Estimates, from a fitted model

For each compound: ML-estimated thermal conductivity k [W/mK]; ML-estimated bulk modulus [GPa]; ML-estimated highest optical phonon frequency [cm⁻¹]; ML-estimated volume per atom [Å³ per atom]
Zr5Se8 (R-3m), 7.9, 60, 250, 23.2
GeC, 536, 198, 770, 11.92
ScCaTe3, 1.23, 39.0, 240, 30.1
SnS1.8Se0.2, 2.77, 32.5, 340, 23.1
ZnSiS3, 2.25, 39.3, 590, 20.2
TiHgSeS2, 0.78, 42.8, 380, 21.9
Cs3Sn2I11, 0.382, 10.2, 170, 44.6
BaIn2GeSe6, 0.54, 34.1, 290, 28.4
LuLiGd2S5, 1.14, 66, 380, 21.3
AlGeTe3, 1.05, 34.0, 390, 29.6
Sm0.2Y0.8Mn2O5, 2.38, 166, 740, 10.92
KSc(MoO4)2, 2.77, 30.0, 960, 16.52
Cd0.6Sr0.4F2, 1.95, 76, 360, 14.44
AlCsTe2, 1.03, 13.0, 360, 40.1
KSmCr2O8, 2.90, 54, 960, 15.17
Ti1.007Te1.6S0.4, 4.24, 32.3, 340, 25.1
CI3, 1.43, 9.0, 820, 36.1
K2Se2As, 0.92, 16.5, 290, 32.1
ScInCs3F9, 1.02, 32.2, 560, 18.83
Be0.06Mg0.94O, 20.1, 164, 570, 9.20
Tb3ReO8, 1.99, 152, 810, 12.63
TiAg2I6, 0.465, 15.7, 230, 34.8
BaGa2SnS6, 0.91, 38.1, 400, 24.4
AgLiSe (Pnma, No. 62), 0.90, 49.2, 270, 19.13